# A fitted model's guesses for known or invented materials

We ran ML-r²SCAN+U+rVV10 and HSE06 on Tl₃Fe₃Mo₂Cl₂₁ (thallium iron molybdenum chloride) (No. 2) and found that its strongest infrared line's intensity is 970 km/mol.
We ran ML-r²SCAN on Rb₃YF₇ (rubidium yttrium fluoride) (No. 8) and found that its strongest infrared line's intensity is 435 km/mol.
When Zn2Ti3O8 (C2/m) is calculated with ML-r²SCAN+U and HSE06, the strongest infrared line's intensity is 3739 km/mol.
When Bi₅La₆AcTeSe₆O₁₇ (No. 173) is calculated with ML-r²SCAN, the strongest infrared line's intensity is 4667 km/mol.
We ran ML-r²SCAN on CaCu₂SnSe₄ (calcium copper tin selenide) (No. 121) and found that its strongest infrared line's intensity is 400 km/mol.
We ran ML-r²SCAN+rVV10 and r²SCAN on Ba₆TeSe₃S₂ (No. 12) and found that its strongest infrared line's intensity is 581 km/mol.
We ran ML-r²SCAN on RbHfF₅ (rubidium hafnium fluoride) (No. 64) and found that its strongest infrared line's intensity is 396 km/mol.
When La2CoCrO6 (P21/c) is calculated with ML-r²SCAN+U and HSE06, the strongest infrared line's intensity is 1200 km/mol.
When LiNa₃TeO₅ (No. 2) is calculated with ML-r²SCAN, the strongest infrared line's intensity is 647 km/mol.
When Cs₂S₃ (cesium sulfide) (No. 36) is calculated with ML-r²SCAN+rVV10 and r²SCAN, the strongest infrared line's intensity is 216 km/mol.
When SrCu(CO3)F2 (Pbcm) is calculated with ML-r²SCAN and HSE06, the strongest infrared line's intensity is 1503 km/mol.
We ran ML-r²SCAN+rVV10 and r²SCAN on HgC₁₀P₂H₈Br₂ (No. 65) and found that its strongest infrared line's intensity is 217 km/mol.
When MgSiAsN (No. 9) is calculated with ML-r²SCAN, the strongest infrared line's intensity is 688 km/mol.
We ran ML-r²SCAN on Ca₂InF₇ (calcium indium fluoride) (No. 14) and found that its strongest infrared line's intensity is 318 km/mol.
We ran ML-r²SCAN+rVV10 and r²SCAN on Fr5Tb3Ga2S10 (R-3m) and found that its strongest infrared line's intensity is 1536 km/mol.
When Al₂₆ZnAs₂₆Te (No. 216) is calculated with ML-r²SCAN, the strongest infrared line's intensity is 3852 km/mol.
We ran ML-r²SCAN on TcGa₁₆Mg₂GeN₂₀ (No. 119) and found that its strongest infrared line's intensity is 6646 km/mol.
We ran ML-r²SCAN+rVV10 and r²SCAN on Bi₂GaAlCa₂Ba₂S₁₀ (No. 2) and found that its strongest infrared line's intensity is 854 km/mol.
When In₄Al₇ScAs₄P₈ (No. 1) is calculated with ML-r²SCAN, the strongest infrared line's intensity is 1458 km/mol.
We ran ML-r²SCAN+U and HSE06 on MnMgCa₂P₂O₈ (No. 62) and found that its strongest infrared line's intensity is 1173 km/mol.
We ran ML-r²SCAN on TlAcF₄ (thallium actinium fluoride) (No. 198) and found that its strongest infrared line's intensity is 498 km/mol.
When ZnCl2 (I-42d) is calculated with ML-r²SCAN+rVV10 and r²SCAN, the strongest infrared line's intensity is 165 km/mol.
We ran ML-r²SCAN on Cd₂P₂O₇ (No. 12) and found that its strongest infrared line's intensity is 2321 km/mol.
We ran ML-r²SCAN on Sn₄Mg₃SrS₁₂O₄₈ (No. 2) and found that its strongest infrared line's intensity is 4652 km/mol.
We ran ML-r²SCAN and HSE06 on Na2CuO2 (Cm) and found that its strongest infrared line's intensity is 525 km/mol.
When FrK₂CoO₂ (francium potassium cobalt oxide) (No. 139) is calculated with ML-r²SCAN and HSE06, the strongest infrared line's intensity is 1009 km/mol.
When Ba₂Ge₂P₂PdO₂₃ (No. 164) is calculated with ML-r²SCAN, the strongest infrared line's intensity is 5940 km/mol.
When PbCu₂Y₂SrSe₆ (No. 2) is calculated with ML-r²SCAN, the strongest infrared line's intensity is 545 km/mol.
When ScAs₃Se₆ (No. 11) is calculated with ML-r²SCAN+rVV10 and r²SCAN, the strongest infrared line's intensity is 987 km/mol.
When CaAu₂O₄ (calcium gold oxide) (No. 141) is calculated with ML-r²SCAN+U and HSE06, the strongest infrared line's intensity is 2067 km/mol.
When CaMgO₂ (calcium magnesium oxide) (No. 33) is calculated with ML-r²SCAN, the strongest infrared line's intensity is 447 km/mol.
When Sr₃Sb₄P₆ (No. 11) is calculated with ML-r²SCAN, the strongest infrared line's intensity is 776 km/mol.